Machine-learning estimates, not calculations

compound	method	remark	work of separation W$_{sep}$ [J m⁻²]
rhombohedral Bi$_{2}$Se$_{3}$(0001) covered by cubic Nb$_{3}$Ge(111)	ML-predicted r²SCAN+rVV10	this method failed a lab check: work of separation	2.42
P-4m2 InGaSb2(100) [zincblende (110)] on I4/mmm CaO2(001)	ML-predicted r²SCAN+rVV10	-	1.28